Machine-learning estimates, not calculations

Crystal; Functional; Remark; Work of separation [J/m²]
Zr5Si3(10-10)/barium oxide (100) interface; ML-r2SCAN+rVV10; this method failed a lab check: work of separation; 1.7
Fm-3m LaSb(100) on Fm-3m Ag(111); ML-r2SCAN+rVV10; -; 1.3